Estimates for ideal, clean interfaces

ScRh3(100) on top of PbI2(0001)
functional: estimated r2SCAN+rVV10
remark: this method failed a lab check: work of separation
ideal work of separation: 1.06 J m-2

TaNi2(112) on top of Nb3Au(100)
functional: estimated r2SCAN+rVV10
ideal work of separation: 4.69 J m-2

ThP(100) on top of HfSiO4(110)
functional: estimated r2SCAN+rVV10
remark: this method failed a lab check: work of separation
ideal work of separation: 0.85 J m-2

Sm(0001) on top of YB12(111)
functional: estimated r2SCAN+rVV10
ideal work of separation: 4.38 J m-2

Pm-3m ZrIr3(111) on P-3m1 Ho2O2Se(0001)
functional: estimated r2SCAN+rVV10
remark: this method failed a lab check: work of separation
ideal work of separation: 1.8 J m-2

Pt(100) on top of CoAl2O4(110)
functional: estimated r2SCAN+rVV10
remark: this method failed a lab check: work of separation
ideal work of separation: 1.68 J m-2

Hf3Te2(001) on top of MoC(10-10)
functional: estimated r2SCAN+rVV10
ideal work of separation: 0.55 J m-2

P63/mmc Cr2AlC(0001) on P-62m Pt2Ge(11-21)
functional: estimated r2SCAN+rVV10
ideal work of separation: 4.43 J m-2

I4/m Ti5Se4(110) on P63/mmc Cr2AlC(10-10)
functional: estimated r2SCAN+rVV10
ideal work of separation: 1.04 J m-2

ScNiSb(110) on top of Zn2SnO4(010) [spinel (110)]
functional: estimated r2SCAN+rVV10
ideal work of separation: 3.05 J m-2

6H SiC(10-10) on top of AlGaN2(010) [wurtzite (10-10)]
functional: estimated r2SCAN+rVV10
ideal work of separation: 4.29 J m-2

Pm-3m FeRh(100) on Fm-3m YB12(110)
functional: estimated r2SCAN+rVV10
ideal work of separation: 5.04 J m-2

Pm-3n W(100) on Pnma SrCO3(101)
functional: estimated r2SCAN+rVV10
remark: this method failed a lab check: work of separation
ideal work of separation: 1.26 J m-2

Pb(001)/W2C(111)
functional: estimated r2SCAN+rVV10
remark: this method has passed no lab check, and failed one on pairs that react
ideal work of separation: 2.02 J m-2

NiAs(10-11) on top of Bi2O2Te(101)
functional: estimated r2SCAN+rVV10
remark: this method failed a lab check: work of separation
ideal work of separation: 1.01 J m-2

TbMg(100) on top of V(111)
functional: estimated r2SCAN+rVV10
ideal work of separation: 3.2 J m-2

Pb(100) on top of Cu2HgGeS4(001)
functional: estimated r2SCAN+rVV10
remark: this method failed a lab check: work of separation
ideal work of separation: 0.55 J m-2

TaSb2(10-1) on top of cubic HfO2(111)
functional: estimated r2SCAN+rVV10
remark: this method failed a lab check: work of separation
ideal work of separation: 0.34 J m-2

P4/mmm CuAu(001) on F-43m BP(110)
functional: estimated r2SCAN+rVV10
remark: this method failed a lab check: work of separation
ideal work of separation: 2.49 J m-2

Mo2N(100) on top of Fe2B(101)
functional: estimated r2SCAN+rVV10
ideal work of separation: 3.77 J m-2

Au(110) on top of Sc2S3(001)
functional: estimated r2SCAN+rVV10
remark: this method failed a lab check: work of separation
ideal work of separation: 1.11 J m-2

P42/mnm TaO2(110) on Fm-3m Cs2TeCl6(110)
functional: estimated r2SCAN+rVV10
remark: this method failed a lab check: work of separation
ideal work of separation: 0.61 J m-2

NaYS2(0001) on top of PbBr2(001)
functional: estimated r2SCAN+rVV10
ideal work of separation: 0.29 J m-2

TmAu(100) on top of Ti5Se4(110)
functional: estimated r2SCAN+rVV10
ideal work of separation: 1.89 J m-2

Hf(0001) on top of RbAgO(101)
functional: estimated r2SCAN+rVV10
remark: this method failed a lab check: work of separation
ideal work of separation: 2.66 J m-2

Pm-3m HoMg(100) on P63/mmc NiAs(10-10)
functional: estimated r2SCAN+rVV10
ideal work of separation: 3.47 J m-2

V3Sb(110) on top of OsSi(100)
functional: estimated r2SCAN+rVV10
remark: this method failed a lab check: work of separation
ideal work of separation: 5.59 J m-2

LaZn(111) on top of hexagonal GaN(10-10)
functional: estimated r2SCAN+rVV10
remark: this method failed a lab check: work of separation
ideal work of separation: 2.18 J m-2

Nb2GaC(0001) on top of hexagonal Co(10-10)
functional: estimated r2SCAN+rVV10
ideal work of separation: 4.65 J m-2

TaRu(110) on top of Ni2In3(10-10)
functional: estimated r2SCAN+rVV10
ideal work of separation: 3.75 J m-2

Fm-3m Ir(100) on R-3m KLaTe2(01-12)
functional: estimated r2SCAN+rVV10
remark: this method failed a lab check: work of separation
ideal work of separation: 2.24 J m-2

P42/mnm IrO2(100) on Cmcm SrSn(010)
functional: estimated r2SCAN+rVV10
ideal work of separation: 1.98 J m-2